Machine-learning estimates, not calculations

Ge migration by the interstitial mechanism in ZnSe (F-43m) (zinc-blende, charge +2) was studied in ML-r2SCAN, where its migration barrier equals 0.83 eV. Vacancy-mediated Ni diffusion on the Al sublattice in θ-Al<sub>2</sub>O<sub>3</sub> (C2/m) (-4 charge state) was studied in ML-estimated r2SCAN, where its migration barrier equals 2.28 eV. Vacancy-mediated Ta diffusion on the Ti sublattice in rutile TiO<sub>2</sub> (P4<sub>2</sub>/mnm) (-3 charge state) was studied in estimated r2SCAN, where its migration barrier equals 2.41 eV. Vacancy-mediated Co diffusion on the Si sublattice in 3C-SiC (F-43m) (neutral) was studied in estimated HSE06, where its migration barrier equals 4.66 eV. Within estimated r2SCAN, Nb<sub>i</sub> diffusion in monoclinic ZrO<sub>2</sub> (P2<sub>1</sub>/c) (+5 charge state) is found to have a migration barrier of 2.15 eV. Ti migration by the interstitial mechanism in SnO (P4/nmm) (tetragonal, charge 0) was studied in ML-predicted r2SCAN, where its migration barrier equals 1.11 eV. Within estimated r2SCAN, Bi<sub>i</sub> diffusion in β-Ga<sub>2</sub>O<sub>3</sub> (C2/m) (+5 charge state) is found to have a migration barrier of 1.8 eV. Within estimated r2SCAN, interstitial vanadium diffusion in bixbyite Sc<sub>2</sub>O<sub>3</sub> (Ia-3) (+1 charge state) is found to have a migration barrier of 1.95 eV.